MgAg6La2 (P42/mnm, no. 136) was studied in ML-DFT (r2SCAN), where its resistivity × MFP, worst axis equals 22.5 ×10⁻¹⁶ Ω m².
Within ML-r2SCAN with spin–orbit coupling, Cs2PoBr6 (I4/m, no. 87) is found to have a spin splitting of the conduction band of 0.0 meV.
Tm(CNa3ON)2(NaCO2)3 (C2, no. 5) was studied in ML-DFT (r2SCAN), where its longitudinal acoustic velocity equals 5.55 km/s.
Within ML-r2SCAN+rVV10, FrMgSb (P4/nmm, no. 129) (for T = 300 K) is found to have a frequency at which the normalised accumulated lattice thermal conductivity reaches 50% of 32.1 1/cm.
The (110) facet of GdMoO4Br (C2/m, no. 12) (from the bulk band edges) was studied in ML-hybrid DFT (HSE06), where its CBM depth below vacuum equals 5.27 eV.
Ga5La11O24 (P1, no. 1) was studied in ML-r2SCAN and HSE06, where its largest longitudinal piezoelectric voltage constant equals 13 mV m/N.
BaCa2Nd6O12 (P-6, no. 174) was studied in ML-r2SCAN with spin–orbit coupling (remark: 4f levels left out), where its SOC-corrected r2SCAN band gap equals 3.42 eV.
Ca2Rh5Al2Sn (P1) was studied in ML-DFT (r2SCAN), where its imaginary part of the interband dielectric function at 0.5 eV equals 57.